Formula & Space group & System & Method & Ionization energy [eV] \\
\hline
CaAg2(CO3)2 & P-3 & (3-2-11) surface & ML-r2SCAN+rVV10 & 5.7 \\
GdTaO$_{3}$ & P2$_{1}$, no. 4 & (100) surface plane & ML-DFT-r2SCAN & 2.9 \\